# Output of a DFT surrogate for real and hypothetical materials

CaPd3 (P6_3/mmc, no. 194) by ML-r2SCAN meta-GGA (remark: probably metallic, and in good metals electrons carry most of the heat) → minimum lattice thermal conductivity 0.679 W/(m K)
Al3CrO6 (P-1, no. 2) by ML-r2SCAN+U → minimum lattice thermal conductivity 2.58 W/(m K)